ML estimates (not calculations).

Calculations on Sr3RaSb2O (space group I4mm, No. 107) with ML-r2SCAN+rVV10 shifted to the HSE06 gap yield a real part of the refractive index for E ∥ c at 589 nm of 3.10. Calculations on MnSe (space group P6_3/mmc, No. 194) with ML-r2SCAN shifted to the HSE06 gap yield a real part of the refractive index for E ∥ c at 589 nm of 3.23. Calculations on V2BiScO8 (space group I-4m2, No. 119) with ML-r2SCAN shifted to the HSE06 gap yield a real part of the refractive index for E ∥ c at 589 nm of 2.49. With ML-r2SCAN+rVV10 shifted to the HSE06 gap, we obtain for Ho2Ba3O (space group Pbam, No. 55) a real part of the refractive index for E ∥ c at 589 nm of 2.92. With ML-r2SCAN+U shifted to the HSE06 gap, we obtain for SrFeSe2S8 (space group Cm, No. 8) a real part of the refractive index for E ∥ c at 589 nm of 2.69. With ML-r2SCAN+U+rVV10 shifted to the HSE06 gap, we obtain for Mn2Rb7I11 (space group Pba2, No. 32) a real part of the refractive index for E ∥ c at 589 nm of 1.85. With ML-r2SCAN shifted to the HSE06 gap, we obtain for CaY2HfSe6 (space group C2/c) a real part of the refractive index for E ∥ c at 589 nm of 2.82. Calculations on In2TeSe4 (space group Cmcm, No. 63) with ML-r2SCAN shifted to the HSE06 gap yield a real part of the refractive index for E ∥ c at 589 nm of 3.86. Calculations on RuZrSrO5 (space group C2/c, No. 15) with ML-r2SCAN shifted to the HSE06 gap yield a real part of the refractive index for E ∥ c at 589 nm of 2.76. With ML-r2SCAN+rVV10 shifted to the HSE06 gap, we obtain for SnCsSb (space group P6_3mc, No. 186) a real part of the refractive index for E ∥ c at 589 nm of 3.17. Calculations on WTi2Ca2O9 (space group C2/c, No. 15) with ML-r2SCAN shifted to the HSE06 gap yield a real part of the refractive index for E ∥ c at 589 nm of 2.29. With ML-r2SCAN+rVV10 shifted to the HSE06 gap, we obtain for SmNa3As2 (space group Ibam, No. 72) a real part of the refractive index for E ∥ c at 589 nm of 3.38.